# A fitted model's guesses for possibly hypothetical materials (not calculations)

1. Ni3B on β-Ga2O3(-201): ML-r2SCAN interfacial energy 1.77 J/m²
2. Si (111)–ZrIr3 interface: ML-r2SCAN interfacial energy -0.28 J/m²
3. SiGe (100)–PdSn4 interface: ML-r2SCAN interfacial energy 0.65 J/m²
4. Si (100)–Ni3B interface: ML-r2SCAN interfacial energy 0.10 J/m²
5. BeTe (110)–Zr2Ga interface: ML-r2SCAN interfacial energy 0.26 J/m²
6. ZnS (110)–ErGa3 interface: ML-r2SCAN interfacial energy -0.39 J/m²
7. CuGa2 on GaN(10-10): ML-r2SCAN interfacial energy 1.11 J/m²
8. Ru2Si on AlGaAs2(001): ML-r2SCAN interfacial energy 1.13 J/m²
9. YCu5 on 3C-SiC(110): ML-r2SCAN interfacial energy 1.83 J/m²
10. Ti2AlC on CdS(000-1): ML-r2SCAN interfacial energy -1.75 J/m²
11. AlN (000-1)–TiSi interface: ML-r2SCAN interfacial energy 2.26 J/m²
12. InAlAs2 (001)–YZn interface: ML-r2SCAN interfacial energy -1.20 J/m²
13. GaP (100)–VPd2 interface: ML-r2SCAN interfacial energy 0.26 J/m²
14. MgEr on GaAs(001): ML-r2SCAN interfacial energy -1.94 J/m²
15. AlAs (110)–Pd2Si interface: ML-r2SCAN interfacial energy 1.03 J/m²
16. β-Ga2O3 (001)–ErSi interface: ML-r2SCAN interfacial energy -3.49 J/m²
17. HfOs on diamond(001): ML-r2SCAN interfacial energy 3.70 J/m²
18. SiGe (100)–LaOs2 interface: ML-r2SCAN interfacial energy -0.87 J/m²
19. ErPt2 on BAs(110): ML-r2SCAN interfacial energy 0.88 J/m²
20. BAs (001)–Y2C interface: ML-r2SCAN interfacial energy -0.89 J/m²
21. CdSe (000-1)–TaSi2 interface: ML-r2SCAN interfacial energy 1.53 J/m²
22. ZnSe (001)–CaAl2 interface: ML-r2SCAN interfacial energy -0.99 J/m²
23. PtBi on β-Ga2O3(-201): ML-r2SCAN interfacial energy 1.23 J/m²
24. 3C-SiC (110)–VRh3 interface: ML-r2SCAN interfacial energy 1.67 J/m²